Ta$_2$RaZn$_3$ in P-3m1 by ML-DFT (r2SCAN) => absorption of a small sphere in water (700 to 1350 nm) 5.4 μm²/μm³
Mg$_8$PdAu$_2$ in C2/m by ML-DFT (r2SCAN) => absorption of a small sphere in water (700 to 1350 nm) 3.3 μm²/μm³
Ca3Rh2Bi3 in Cmcm by ML-DFT (r2SCAN) => absorption of a small sphere in water (700 to 1350 nm) 8.1 μm²/μm³
Ba$_3$CaCu$_3$Ag in Pmm2 by ML-DFT (r2SCAN) => absorption of a small sphere in water (700 to 1350 nm) 6.8 μm²/μm³
TaCoPd in P-1 by ML-DFT (r2SCAN) => absorption of a small sphere in water (700 to 1350 nm) 3.9 μm²/μm³
La2Ni3ZnSn4 in P-4m2 by ML-DFT (r2SCAN) => absorption of a small sphere in water (700 to 1350 nm) 7.8 μm²/μm³
SrLaEr2Ru in P4/mmm by ML-DFT (r2SCAN) => absorption of a small sphere in water (700 to 1350 nm) 6.7 μm²/μm³
Y6ZnCrGe2C in R-3m by ML-DFT (r2SCAN) => absorption of a small sphere in water (700 to 1350 nm) 5.8 μm²/μm³
BaCaSi in P4/nmm by ML-DFT (r2SCAN) => absorption of a small sphere in water (700 to 1350 nm) 2.8 μm²/μm³
Ca$_2$Ga$_4$Ni$_4$GeB in P4/mbm by ML-DFT (r2SCAN) => absorption of a small sphere in water (700 to 1350 nm) 5.5 μm²/μm³
Pd$_4$Sn$_3$Mg in R3 by ML-DFT (r2SCAN) => absorption of a small sphere in water (700 to 1350 nm) 4.6 μm²/μm³
Y$_8$MnSnTe$_8$As$_4$ in I4/m by ML-r2SCAN+rVV10 => absorption of a small sphere in water (700 to 1350 nm) 4.3 μm²/μm³
Sb$_2$NiTeS$_4$ in Cmcm by ML-r2SCAN+rVV10 => absorption of a small sphere in water (700 to 1350 nm) 4.5 μm²/μm³
Ca$_3$Ir$_3$Ge$_8$ in C2/m by ML-DFT (r2SCAN) => absorption of a small sphere in water (700 to 1350 nm) 4.8 μm²/μm³
Zr4RuIr in I422 by ML-DFT (r2SCAN) => absorption of a small sphere in water (700 to 1350 nm) 4.4 μm²/μm³
Ni$_{12}$IrZn$_3$ in P4/mmm by ML-DFT (r2SCAN) => absorption of a small sphere in water (700 to 1350 nm) 3.2 μm²/μm³
ScNiRuAu in R-3m by ML-DFT (r2SCAN) => absorption of a small sphere in water (700 to 1350 nm) 3.9 μm²/μm³
Pr$_6$Ho$_2$NbSi$_6$ in P4/mbm by ML-DFT (r2SCAN) => absorption of a small sphere in water (700 to 1350 nm) 5.4 μm²/μm³
Pr$_2$Th$_3$ in R-3m by ML-DFT (r2SCAN) => absorption of a small sphere in water (700 to 1350 nm) 2.9 μm²/μm³
Hf5Si2C3 in R-3m by ML-DFT (r2SCAN) => absorption of a small sphere in water (700 to 1350 nm) 5.8 μm²/μm³
Ag$_{13}$In$_3$ in Pmmm by ML-DFT (r2SCAN) => absorption of a small sphere in water (700 to 1350 nm) 1.5 μm²/μm³
LaBiIn$_6$ in P4/mmm by ML-DFT (r2SCAN) => absorption of a small sphere in water (700 to 1350 nm) 2.4 μm²/μm³
Y$_2$Pt$_3$AgSi$_4$ in P-4m2 by ML-DFT (r2SCAN) => absorption of a small sphere in water (700 to 1350 nm) 7.5 μm²/μm³
BaIn$_2$Mg$_9$ in R-3m by ML-DFT (r2SCAN) => absorption of a small sphere in water (700 to 1350 nm) 2.4 μm²/μm³